Values estimated by a neural network for real and hypothetical materials

compound & space group & functional & reflectivity for light of wavelength 550 nm [%] \\
\hline
GaCa2Ge2Si & Cmm2, no. 35 & ML-r²SCAN & 42.2 \\
RhAcSr & Pnma, no. 62 & ML-r²SCAN & 46.3 \\
Np2Al3SiRh4 & Pm & ML-r²SCAN & 50.2 \\
As2Ni5Si4 & Fmmm, no. 69 & ML-r²SCAN & 51.8 \\
La2C3SnAs4 & P-4m2, no. 115 & ML-r²SCAN & 43.3 \\
Rh3Ir2NiGa2Mn2 & Cmcm, no. 63 & ML-r²SCAN & 55.2 \\
Rh3PtCuMn2 & C2/c, no. 15 & ML-r²SCAN & 65.2 \\
Ag2HfSr & Cmcm, no. 63 & ML-r²SCAN & 51.0 \\
Hf14Ni14Bi8Sb3 & P4/mbm & ML-r²SCAN & 49.5 \\
AuLi6 & Cmcm, no. 63 & ML-r²SCAN & 85.7 \\
Ru3Co10Fe7Mn18 & P-6m2, no. 187 & ML-r²SCAN & 57.1 \\
TmPdRu & Pnma & ML-r²SCAN & 57.5 \\
Zn2PtNb5 & P-3m1, no. 164 & ML-r²SCAN & 61.7 \\
AlTaV4 & F-43m & ML-r²SCAN & 60.8 \\
Sr2Ga4Ag3Au3 & P6/mmm & ML-r²SCAN & 65.5 \\
ZnPt3La3 & Cmcm, no. 63 & ML-r²SCAN & 49.5 \\